Machine-learning estimates, not calculations

Crystal; Theory; Remark; Result
tetragonal AgGaS2(101) grown on orthorhombic Sr2Ta2O7(010); ML-estimated r2SCAN+rVV10; -; interface separation energy 0.5 J/m2
hexagonal Nb2AlC(0001) grown on hexagonal Zr5Si3(0001); ML-estimated r2SCAN+rVV10; -; interface separation energy 4.6 J/m2
L12 HfIr3(100) grown on monoclinic MoO2(010); ML-estimated r2SCAN+rVV10; -; interface separation energy 3 J/m2
marcasite-type NiSb2(101) grown on bcc V(100); ML-estimated r2SCAN+rVV10; -; interface separation energy 2.8 J/m2
C15 MgCu2(111) grown on orthorhombic HfSi2(021); ML-estimated r2SCAN+rVV10; -; interface separation energy 2.9 J/m2
V(110)/WO3(010) stack; ML-estimated r2SCAN+rVV10; this method failed a lab check: a work of adhesion's change between two substrates; work of interfacial separation per unit area 3 J/m2
Fd-3m PrMg2(100) on Pm-3m Na3OCl(100); ML-estimated r2SCAN+rVV10; this method failed a lab check: work of separation; interface separation energy 1.8 J/m2
P63/mmc Zr(0001) on Fd-3m Ge(100); ML-estimated r2SCAN+rVV10; this method failed a lab check: work of separation; interface separation energy 3.1 J/m2
cubic LaCd(111) grown on trigonal BaMg2P2(0001); ML-estimated r2SCAN+rVV10; this method failed a lab check: work of separation; interface separation energy 1.2 J/m2
MAX-phase Ti2GaN(0001) grown on cubic TiRu(100); ML-estimated r2SCAN+rVV10; -; interface separation energy 5.3 J/m2
trigonal Ta2C(01-11) grown on rhombohedral SbI3(10-11); ML-estimated r2SCAN+rVV10; this method failed a lab check: work of separation; interface separation energy 1.6 J/m2
hexagonal Ru7B3(10-10) grown on orthorhombic ScGe(010); ML-estimated r2SCAN+rVV10; -; interface separation energy 3.8 J/m2